Properties predicted by machine learning (not first-principles results)

At the ML-r2SCAN+rVV10 level, a neutral O vacancy (V_{O}) in Ga4K2O7 in No. 162 (oxygen-rich environment) shows a formation energy of 5.04 eV.